Surrogate-model predictions

surrogate r²SCAN+rVV10 gives In(101)/corundum-type Al2O3(11−20) (remark: this method failed a lab check: a work of adhesion's change between two substrates) an interfacial work of separation of 0.6 J/m^2.

surrogate r²SCAN+rVV10 predicts that Hf2Si(001) (I4/mcm) deposited on PbCl2(100) (Pnma) (remark: this method failed a lab check: work of separation) has an interfacial work of separation of 2.12 J/m^2.

surrogate r²SCAN+rVV10 predicts that CoAl(110) on IrO2(101) (rutile structure) (remark: this method has passed no lab check, and failed one on pairs that react) has an interfacial work of separation of 3.57 J/m^2.

surrogate r²SCAN+rVV10 gives SrTl(111) (Pm-3m) deposited on RuP2(010) (Pnnm) (remark: this method failed a lab check: work of separation) an interfacial work of separation of 1.83 J/m^2.

surrogate r²SCAN+rVV10 gives TlSbTe2(0001) (R-3m) deposited on CdSe(0001)A (P63mc) an interfacial work of separation of 0.28 J/m^2.

surrogate r²SCAN+rVV10 predicts that NiAl(111) (Pm-3m) deposited on Y3Ge4(001) (Cmcm) has an interfacial work of separation of 2.71 J/m^2.

surrogate r²SCAN+rVV10 gives YB6(110) (Pm-3m) deposited on BaZrO3(110) (Pm-3m) (remark: this method failed a lab check: work of separation) an interfacial work of separation of 2.02 J/m^2.

surrogate r²SCAN+rVV10 gives Fd-3m HfMo2(110) on P6/mmm ThNi2(10-10) an interfacial work of separation of 4.92 J/m^2.

surrogate r²SCAN+rVV10 predicts that Nb4AlC3(0001) (P63/mmc) deposited on NdPt2(111) (Fd-3m) has an interfacial work of separation of 3.85 J/m^2.

surrogate r²SCAN+rVV10 gives Nb3B4(001) (Immm) deposited on V5Si3(110) (I4/mcm) an interfacial work of separation of 5.3 J/m^2.

surrogate r²SCAN+rVV10 predicts that Ir3Si(110) (I4/mcm) deposited on ScGe(010) (Cmcm) has an interfacial work of separation of 4.79 J/m^2.

surrogate r²SCAN+rVV10 gives Pm-3n Mo3Ga(110) on Pnma LaYO3(100) (remark: this method failed a lab check: work of separation) an interfacial work of separation of 2.09 J/m^2.

surrogate r²SCAN+rVV10 predicts that CaF2(111) (Fm-3m) deposited on Lu2Si2O7(110) (C2/m) has an interfacial work of separation of 1.26 J/m^2.

surrogate r²SCAN+rVV10 predicts that YP(100) (Fm-3m) deposited on Mo2N(001) (I41/amd) has an interfacial work of separation of 1.9 J/m^2.

surrogate r²SCAN+rVV10 gives ZrTe(11-20) (P-6m2) deposited on Pd2Si(0001) (P-62m) an interfacial work of separation of 2.28 J/m^2.

surrogate r²SCAN+rVV10 gives R-3m Pt2Te3(0001) on P63/m Nb3Se4(11-20) an interfacial work of separation of 0.31 J/m^2.

surrogate r²SCAN+rVV10 predicts that Pb(111)/NaF(001) (remark: this method failed a lab check: a work of adhesion's change between two substrates) has an interfacial work of separation of 0.24 J/m^2.

surrogate r²SCAN+rVV10 predicts that R-3c Cr2O3(01-12) on Pna21 ZnGeN2(010) has an interfacial work of separation of 3.02 J/m^2.

surrogate r²SCAN+rVV10 gives WN(10-10) (P-6m2) deposited on ThNi2(0001) (P6/mmm) an interfacial work of separation of 3.11 J/m^2.

surrogate r²SCAN+rVV10 predicts that P63mc AlN(10-10) on Pnma ScAlO3(110) has an interfacial work of separation of 2.79 J/m^2.

surrogate r²SCAN+rVV10 gives ZrPtGe(001) (Pnma) deposited on CaS(100) (Fm-3m) (remark: this method failed a lab check: work of separation) an interfacial work of separation of 1.1 J/m^2.

surrogate r²SCAN+rVV10 gives Pm-3n Nb3Ge(100) on Fd-3m C(100) (remark: this method failed a lab check: work of separation) an interfacial work of separation of 5.33 J/m^2.

surrogate r²SCAN+rVV10 predicts that Pt6Si5(001) (P21/m) deposited on Y4C5(100) (Pbam) has an interfacial work of separation of 2.67 J/m^2.

surrogate r²SCAN+rVV10 gives Ni3S2(10-11) (R32) deposited on Bi2In4S9(100) (P21/m) (remark: this method failed a lab check: work of separation) an interfacial work of separation of 0.6 J/m^2.